Values estimated by a neural network for real and hypothetical materials (not first-principles results):

crystal, space group, functional, birefringence at 589 nm
Ba2Sr3La4Fe6O20, Pmmn, ML-r2SCAN shifted to the HSE06 gap, 0.033